Surrogate-model predictions

crystal	method	work of separation per unit area [J m⁻²]
Pbcn Mo2C(101) on Imma BaAg2(011)	ML-estimated r2SCAN+rVV10	2
Cu2CdSnTe4(001) (I-42m)/Cs2HgO2(001) (I4/mmm) interface	ML-estimated r2SCAN+rVV10	0.26